Estimates from a network trained on simulations

CaScTaCdO₆ (space group I222, orthorhombic) | ML-r2SCAN | high-frequency edge of the phonon DOS: 799 cm^-1
La₁₂TiZnIn₂Ag₅ (space group P6/m, hexagonal) | ML-r2SCAN | 650 nm reflectance: 61.9 %
IrAu₂F₉ (space group P2₁, monoclinic) | ML-r2SCAN | electron polaron binding energy: 62 meV
HfMoO₄ (space group Cmmm, orthorhombic) | ML-r2SCAN+U and HSE06 | refractive index: 2.30